A fitted model's guesses for known or invented materials

formula	symmetry	functional	ωp [eV]
Ce3Fe3Ag9P6Ir	Pmma, #51	ML-r²SCAN	1.7
ScFeOs2	Fm-3m, #225	ML-r²SCAN	4.6
V2Sn	P63/mmc	ML-r²SCAN	1.7
RhPd14Sb	Amm2, #38	ML-r²SCAN	3.4
HfTaGa6	P4/mmm	ML-r²SCAN	3.6
Y4NiPtCu2	R-3m	ML-r²SCAN	4.8
PaFe2C2	Fddd, #70	ML-r²SCAN	2.7
ZrNi8PdPt	Pmm2, #25	ML-r²SCAN	3.5
RhAu2Zn	I4/mmm, #139	ML-r²SCAN	5.3
Ga4Sn2AlBi	I4/mmm	ML-r²SCAN	9.0
Ta6AlIn2Mo3S18	P4mm, #99	ML-r²SCAN	1.4
Mg14Ta2Fe7Hg	Fd-3m, #227	ML-r²SCAN	2.2